Approximate values from a learned model for possibly hypothetical materials (not calculations):

According to ML-r²SCAN, NaAlSi2As4 (space group #82) has an electronic permittivity by r2SCAN of 9.7. At the ML-r2SCANh level, HgMg4Si5As10 (space group P21/c) shows an electronic permittivity of 9.2. At the ML-HSE level, Sr3MoO6 (space group #13) shows an electronic permittivity of 3.93. According to ML-r²SCAN, Na2W3S4 (space group #148) has an electronic permittivity of 8.5.